Surrogate-model predictions

* P-3m1 CaMg2Bi2 (0001)/Pnna BiTaO4 (010) stack: ML-r²SCAN+rVV10 work of separation 1.13 J/m²
* Fm-3m Cu (110)/R-3m BaGeF6 (01-12) stack: ML-r²SCAN+rVV10 (remark: this method failed a lab check: work of separation) work of separation 0.6 J/m²